CaAg(SO4)2 in P-1 / ML-DFT (r2SCAN) (remark: without LO-TO splitting) / highest zone-center phonon: 1206 cm⁻¹
Cmcm ZrSi2(001) on Pm-3m TbZn(111) / ML-r2SCAN+rVV10 (remark: this method failed a lab check) / work of separation: 2.74 J/m²
Be2PH in R-3m, native P interstitial / ML-hybrid DFT (HSE06) (remark: further charges may be stable) / transition level above valence band (+1/0): 0.99 eV
(121) ScFe4P2 surface in Pnnm / ML-DFT (r2SCAN) / work function: 4.20 eV
a-S-Se-Sb (41 at.% Se and 14 at.% Sb, balance S) / an ML model of a learned potential / density: 3.63 g/cm³
Sr2SiO4 in I4/mmm / ML-r2SCAN0 (remark: without LO-TO splitting) / highest zone-center phonon: 696 cm⁻¹
bilayer CrPS3 / ML-r2SCAN+rVV10 (remark: this method failed a lab check) / work of separation: 0.270 J/m²
InGaSb2 in P-4m2, (100) surface, from the bulk band edges / ML-hybrid DFT (HSE06) / ionization energy: 4.75 eV
Hf3Nd4Zn4 in Immm / ML-DFT (r2SCAN) (remark: 4f levels left out) / estimated band gap: 0.00 eV
CuPd(110) coating on tantalum pentoxide (110) / ML-r2SCAN+rVV10 with HSE06 band edges / electron barrier: 2.17 eV
C15 YNi2(110)/cubic ruthenium aluminide (110) / ML-r2SCAN+rVV10 (remark: this method failed a lab check) / work of separation: 3.96 J/m²
a-Ga-Te-Se-Ge (21 at.% Te, 19 at.% Se and 6 at.% Ge, balance Ga) / ML-r2SCAN+D3 (remark: a learned potential made the glass) / estimated gap without tail states: 1.55 eV
film of fcc silver(100) on kesterite CZTS(100) / ML-r2SCAN+rVV10 with HSE06 band edges (remark: this method failed a lab check) / electron barrier: 0.63 eV
4H-SiC(000-1) contacted by scandium / ML-DFT (r2SCAN) / interface energy: -0.87 J/m²
Y5Rh2Cu in I4/mcm, (101) surface / an ML model of the study of adsorption in HSE06 (starting from r2SCAN's structures) / adsorption energy of H by HSE06: -1.00 eV
Zr5CuBi3 in P63/mcm / ML-DFT (r2SCAN) / bulk modulus: 113 GPa
1L-Bi2Te3 contacted by titanium disulfide / ML-r2SCAN+rVV10 / unrelaxed work of separation: 0.26 J/m²
Au12CuSi6 in R-3 / ML-r2SCAN+rVV10 / estimated band gap: 0.00 eV
ScZrRuPd in F-43m, neutral Pd vacancy, under palladium-rich conditions / ML-DFT (r2SCAN) / formation energy: 1.63 eV
(100) CuSbS surface in C2/m / ML-RPBE / adsorption energy of CO by RPBE: -0.23 eV
CeO in R-3m / ML-DFT (r2SCAN) / plasma frequency: 2.09 eV
ScFeGa3 in Pm-3m / ML-DFT (r2SCAN) / formation energy: -0.37 eV per atom
a-Se-Ga-Ge-Si (28 at.% Ga, 11 at.% Ge and 8 at.% Si, balance Se) / ML-hybrid DFT (HSE06) (remark: a learned potential made the glass) / estimated gap without tail states: 2.34 eV
YScSe2 in R3m / ML-DFT (r2SCAN) / phonon-limited resistivity at 300 K: 65 μΩ cm